Estimated by a model fitted to DFT

Compound, Space group, System, Functional, Migration barrier [eV]
Ge, -, "vacancy-mediated tin diffusion on the germanium sublattice, neutral", surrogate r2SCAN, 1.12
hexagonal La2O3, -, "vacancy-mediated sulfur diffusion on the oxygen sublattice, -2 charge state", surrogate r2SCAN, 2.83
corundum Al2O3, -, "Sn_i migration, +2 charge state", ML-predicted r2SCAN, 2.63
TeZn, -, "Se_i migration, +2 charge state", ML-estimated r2SCAN, 0.8
TiC, Fm-3m, "In migration by the vacancy mechanism, rock-salt, on C's site, paired with a vacancy of C", estimated r2SCAN, 5.36
GaP, -, "vacancy-mediated fluorine diffusion on the phosphorus sublattice, -1 charge state", ML-HSE06, 2.74
OZn, -, "vacancy-mediated bromine diffusion on the oxygen sublattice, +3 charge state", ML-r2SCAN, 1.61
tetragonal OSn, -, "I_i migration, +1 charge state", ML-predicted r2SCAN, 0.66
rutile O2Ti, -, "interstitial vanadium diffusion, +2 charge state", ML-estimated HSE06, 1.57
β-Ga2O3, -, "Pd_i migration, +3 charge state", ML-r2SCAN, 0.84
ZrO2, P42/nmc, "Co migration by the interstitial mechanism, tetragonal, charge +2", estimated HSE06, 2.26
zircon-type HfO4Si, -, "Co_i migration, +3 charge state", ML-estimated r2SCAN, 1.1
Ni, -, vacancy-mediated lithium diffusion on the nickel sublattice, ML-predicted r2SCAN, 1.1
Si3N4, P63/m, "Sb migration by the interstitial mechanism, β-phase, charge -1", estimated r2SCAN, 0.31
wurtzite BeO, -, "Zr_i migration, +2 charge state", ML-r2SCAN, 2.11
orthorhombic N2OSi2, -, "C_i migration, +2 charge state", surrogate r2SCAN, 1.42
4H-CSi, -, "vacancy-mediated indium diffusion on the silicon sublattice, -2 charge state", ML-estimated HSE06, 3.66
diamond-cubic C, -, "vacancy-mediated manganese diffusion on the carbon sublattice, -1 charge state", estimated HSE06, 7.94
GaSb, -, "Au_i migration, +1 charge state", surrogate r2SCAN, 0.32
bixbyite O3Y2, -, "Cl_i migration, -1 charge state", ML-r2SCAN, 1.62
bixbyite O3Sc2, -, "interstitial vanadium diffusion, +2 charge state", ML-estimated r2SCAN, 2.33
InP, -, "S_i migration, -2 charge state", estimated HSE06, 1.15
SiO2, P3221, "I migration by the interstitial mechanism, α-quartz, charge -1", ML-predicted r2SCAN, 0.34
ZnS, F-43m, "Ti migration by the interstitial mechanism, zinc-blende, charge +1", estimated r2SCAN, 1.32